Estimated by a model fitted to DFT

- monoclinic ZrO2 (space group P21/c), Ba on Zr's site next to interstitial H: estimated HSE06 (remark: shallow levels aren't counted) -1/-3 thermodynamic level (from VBM) 4.29 eV
- β-Ga2O3, substitutional Be on the Ga site as a nearest neighbour of Na occupying one Ga site: surrogate HSE06 (remark: shallow levels aren't counted) (+1/0) level measured from the valence band maximum 0.77 eV
- bixbyite In2O3 (space group Ia-3), vacant indium site beside a C_In substitution: estimated HSE06 (remark: shallow levels aren't counted) thermodynamic charge transition level (+2/+1) from the valence band 0.75 eV
- diamond cubic Si, interstitial Co next to interstitial O: ML-predicted HSE06 (remark: shallow levels aren't counted) transition level above valence band (+1/0) 1.11 eV
- HfZrO4 (space group Pc), first-neighbour pair formed by Ga occupying one Hf site and a single Fe atom replacing Zr, an ordered alloy: surrogate HSE06 (remark: shallow levels aren't counted) +2/+1 level relative to the VBM 0.41 eV
- crystalline InGaZnO4, with Ga and Zn ordered in rows, Ba atom occupying an In site paired with an Y_Zn substitution: ML-estimated HSE06 binding energy (positive if they attract) (Ba_In(0) + Y_Zn(+1) → Ba_In–Y_Zn(+1)) 0.11 eV
- polar orthorhombic HfO2, Be_Hf-Sr_Hf pair: ML-HSE06 fixed-charge binding energy for Be_Hf(0) + Sr_Hf(-2) → Be_Hf–Sr_Hf(-2) 1.69 eV
- rutile SnO2, Nb in interstitial configuration with charge +5: estimated r2SCAN migration barrier 1.1 eV
- CdTe (space group F-43m), mobile interstitial W in charge state +3, zinc-blende: ML-predicted HSE06 migration barrier 1.34 eV
- ZnS (space group F-43m), -3 state of N_i, zinc-blende: estimated r2SCAN migration energy 1.74 eV
- GaSb, B on interstitial sites in charge state -1, zinc-blende: ML-r2SCAN migration energy 0.71 eV
- rock-salt MgO, Ca replacing a Mg atom paired with Zn replacing a Mg atom: ML-HSE06 binding energy of the pair in charge state +1 0.12 eV
- β-Si3N4, Br in interstitial configuration in the +3 charge state: ML-estimated r2SCAN kinetic barrier to long-range diffusion 0.57 eV
- wurtzite GaN, Fe at an interstitial site immediately neighbouring interstitial H: ML-HSE06 binding energy (positive if they attract) (between neutral defects) 1.62 eV
- tetragonal SrTiO3, Hf_Ti substitutional defect paired with substitutional Mg on the Ti site at nearest-neighbour distance: ML-predicted HSE06 (remark: shallow levels aren't counted) transition level above valence band (+1/0) 0.43 eV
- alpha-Al2O3 (space group R-3c), first-neighbour pair formed by interstitial Cr and the K_i defect: ML-estimated HSE06 binding energy (positive if they attract) (Cr_i(0) + K_i(-1) → Cr_i–K_i(-1)) 1.32 eV
- anatase TiO2, C on the O sublattice immediately neighbouring a single Y atom replacing Ti: ML-estimated HSE06 defect-pair binding energy for C_O(+4) + Y_Ti(-1) → C_O–Y_Ti(+3) 0.38 eV
- wurtzite AlN, complex of Cd at an Al site and substitutional O on the N sublattice: ML-predicted HSE06 Fermi-level-dependent binding energy at the conduction band's bottom 0.39 eV
- SnO (space group P4/nmm), vanadium migration by the interstitial mechanism, tetragonal, charge +3: ML-estimated r2SCAN migration barrier 0.89 eV
- rutile GeO2, B_Ge-P_Ge complex: ML-predicted HSE06 neutral complex dissociation energy 3.79 eV
- zinc-blende InP, nearest-neighbour pair of Ba substituting for In and La at a site normally held by In: ML-predicted HSE06 binding energy (positive if they attract) (Fermi level at the valence band's top) 0.11 eV
- zinc-blende GaP (space group F-43m), Ta on the Ga sublattice and a vacancy on the Ga sublattice on neighbouring sites: estimated HSE06 binding energy (positive if they attract) (Fermi level at the valence band's top) 0.53 eV
- zinc-blende AlAs, complex of an O atom occupying an As site and a Zn_Al substitution: ML-estimated HSE06 binding energy of the pair in charge state -2 -0.07 eV
- CuAu-type InGaAs2, C atom occupying a Ga site next to Fe at an In site, an ordered alloy: ML-predicted HSE06 (remark: shallow levels aren't counted) E(+1/0) − E_VBM 0.14 eV